All values below are estimates from a machine-learned model of what the named method would give, not calculations or measurements. Some random noise has been added.

The predicted association energy (energy released on pairing, with all species neutral) for substitutional Re on the Si site with S at a site normally held by O as its nearest neighbour in α-quartz SiO2, using ML-estimated HSE06, is 2.1 eV.
Evaluating the pairing energy (isolated neutral defects minus neutral pair, positive if bound) for the first-neighbour pair formed by the Zn-on-C substitution and the Sn_C substitutional defect in C (Fd-3m) with ML-estimated HSE06 gives 2.3 eV.
The ML-estimated HSE06 result for the binding energy (energy released when two neutral defects form a neutral pair) of one As atom in place of a host Al atom with the Fe_i defect as its nearest neighbour in α-Al2O3 is 0.8 eV.
For Li at an interstitial site immediately neighbouring one Mo atom in an interstitial position in TiO2 (P42/mnm), the pairing energy (isolated neutral defects minus neutral pair, positive if bound) expected from ML-estimated HSE06 is 0.3 eV.
Our ML-estimated HSE06 estimate of the neutral-pair binding energy for one Nb atom in place of a host Te atom and one Mn atom in place of a host Te atom on neighbouring sites in monolayer MoTe2 is 1.3 eV.
Method: ML-estimated HSE06; property: pair binding energy (energy of the isolated neutral defects minus that of the neutral pair); structure: Zn at an interstitial site and Na substituting for Ti in adjacent positions in the SrTiO3 (I4/mcm) lattice; value: 5.18 eV.
For a system consisting of an interstitial Cr atom and Co at a site normally held by Ga on neighbouring sites in zinc-blende GaP (remark: all defects neutral), the ML-estimated HSE06 defect-pair binding energy is 1.7 eV.
The ML-estimated HSE06 data give the complex binding energy (sum of the two neutral formation energies minus that of the neutral pair) for Cu2O with the Au interstitial sitting right next to one Pd atom in place of a host Cu atom as 1.0 eV.
For the nearest-neighbour configuration of P at a site normally held by N and a single Cr interstitial in BN (P63/mmc), the binding energy (neutral pair relative to its separate neutral parts, positive if bound) expected from ML-estimated HSE06 is about 0.9 eV.
According to ML-estimated HSE06, the association energy (energy released on pairing, with all species neutral) for the nearest-neighbour pair of a single Bi atom replacing O and one Hf atom in an interstitial position in litharge-type SnO equals 0.0 eV.
Modelling a single C atom replacing O and the Fe_Sc substitutional defect side by side in bixbyite Sc2O3 with ML-estimated HSE06, one finds that the binding energy (energy released when two neutral defects form a neutral pair) is 2.6 eV.
In this work, the neutral-state binding energy for Be occupying one Ge site adjacent to Se substituting for O in GeO2 (P42/mnm) at the ML-estimated HSE06 level is 3.04 eV.
Going by ML-estimated HSE06, the defect binding energy (pair and separate parts all uncharged, positive means bound) for a single Ni atom replacing Si with one Au atom in an interstitial position as its nearest neighbour in 4H-SiC should be 3.8 eV.
The ML-estimated HSE06 number for the binding energy (energy released when two neutral defects form a neutral pair) of a complex of interstitial vanadium and interstitial H at nearest-neighbour separation in hafnon, HfSiO4 is 1.2 eV.
In ML-estimated HSE06, the binding energy associated with Ta at a site normally held by In as a nearest neighbour of La substituting for In in bixbyite In2O3 (remark: all defects neutral) is 0.35 eV.
